Machine-learning estimates for materials that may not exist (not first-principles results)

amorphous Al0.8Sn0.2O1.6 on 4H-SiC / ML-r²SCAN with hybrid band edges (remark: a learned potential made the glass; this method failed a lab check) / conduction band offset (Al0.8Sn0.2O1.6 relative to 4H-SiC): -0.36 eV
amorphous Ta0.9Si0.1O1.1 on a 4H-SiC substrate / ML-r²SCAN with hybrid band edges (remark: a learned potential made the glass; this method failed a lab check) / conduction band offset (Ta0.9Si0.1O1.1 relative to 4H-SiC): 0.19 eV
amorphous HfxTi1−xO2 (x = 0.9) on a SiGe substrate / ML-r²SCAN with hybrid band edges (remark: a learned potential made the glass; this method failed a lab check) / conduction band offset (Hf0.9Ti0.1O2 relative to SiGe): 1.64 eV
amorphous Hf2Nb2O9 on a GaN substrate / ML-r²SCAN with hybrid band edges (remark: a learned potential made the glass; this method failed a lab check) / conduction band offset (Hf2Nb2O9 relative to GaN): 1.07 eV
amorphous SnxZr1−xO2 (x = 0.7) on a GaN substrate / ML-r²SCAN with hybrid band edges (remark: a learned potential made the glass; this method failed a lab check) / conduction band offset (Sn0.7Zr0.3O2 relative to GaN): -0.50 eV
amorphous Ti0.7Sr0.3O1.7 on GaN / ML-r²SCAN with hybrid band edges (remark: a learned potential made the glass; this method failed a lab check) / conduction band offset (Ti0.7Sr0.3O1.7 relative to GaN): 1.18 eV
amorphous ErAlO3 on a 4H-SiC substrate / ML-r²SCAN with hybrid band edges (remark: a learned potential made the glass; this method failed a lab check; 4f levels left out) / conduction band offset (ErAlO3 relative to 4H-SiC): 0.64 eV
amorphous Ta0.7Ca0.3O2.05 on 4H-SiC / ML-r²SCAN with hybrid band edges (remark: a learned potential made the glass; this method failed a lab check) / conduction band offset (Ta0.7Ca0.3O2.05 relative to 4H-SiC): 0.35 eV